Ba5Ca3SnSb2P15 [I4/mcm] | ML-r2SCAN | predicted energy gap: 0.00 eV
amorphous Al0.73Sr0.18Ge0.09O1.455 | ML-r2SCAN+rVV10 (remark: a learned potential made the glass) | Young's modulus E: 108 GPa
(10-3)-oriented MgCa2Ge3O9 surface [No. 2] | ML-r2SCAN | ionisation energy: 6.85 eV
amorphous SiMgOxNy (Si:Mg = 79:21, O:N = 62:38) | ML-r2SCAN+rVV10 (remark: a learned potential made the glass) | Young's modulus E: 137 GPa
Zr3Ir deposited on CdZnTe2(110) | ML-r2SCAN with HSE06 band edges (remark: this method failed a lab check) | n-SBH: 0.34 eV
Rh(111) on TaSi2(10−11) (C40 structure) | ML-r2SCAN+rVV10 (remark: this method failed a lab check) | work of separation: 4.79 J/m2
Y2In2Te [No. 166] | ML-r2SCAN | heat of formation: -0.89 eV/atom
BaCeCl6 [P-31c] | ML-r2SCAN+rVV10 | incompressibility: 20.1 GPa
amorphous As47Se33Sn20 | ML-r2SCAN (remark: a learned potential made the glass) | static dielectric constant: 22.9
Mn2InSbO6 [No. 2] | ML-r2SCAN+U | heat of formation: -1.88 eV/atom
Sr5Ge2C2 [Pnma], (101) surface | ML-r2SCAN+rVV10 | work function: 2.63 eV
(111)-oriented C18H17IO3 surface [No. 4], from the bulk band edges | ML-r2SCAN | ionisation energy: 5.67 eV
Ga2Al2Sb3As [No. 5] | ML-r2SCANh | predicted energy gap: 1.53 eV
BeB2C2 [No. 60] | ML-r2SCAN | clamped-ion permittivity ε_∞ computed with the r2SCAN functional: 8.3
dicesium telluride [No. 62], neutral Te vacancy (V_Te), Te-rich conditions | ML-r2SCAN+rVV10 | ΔE_f: 4.25 eV
Y(0001) coating on TaN-terminated Ta2N(−12−11) (ε-Fe2N type) | ML-r2SCAN+rVV10 (remark: this method failed a lab check) | work of separation: 3.17 J/m2